{"formula": "SrZn4BiSn2", "sg": "P4/mmm, #123", "xc": "ML-r²SCAN", "mean interband ε2 from 800 to 2500 nm": 29}
{"formula": "Hf3TiAu4", "sg": "P4mm", "xc": "ML-r²SCAN", "mean interband ε2 from 800 to 2500 nm": 19}